## HoLaO₆Pd₂ in I4mm
ML-r²SCAN results
mean linear CTE at 300 K: 8.1 ×10⁻⁶ K⁻¹